ML-r²SCAN gives amorphous Pt0.21Si0.58H0.21 (ρ = 2.305 g/cm³) (remark: a learned potential made the glass) an εs of 15.5.